ML-r2SCAN meta-GGA predicts that amorphous Se63Ge26Sb11 (remark: a learned potential made the glass) has a total dielectric constant (electronic + ionic) of 12.0. ML-r2SCAN meta-GGA gives amorphous In2O3-SiO2 (40 mol% SiO2, balance In2O3) (remark: a learned potential made the glass) a total dielectric constant (electronic + ionic) of 13.0.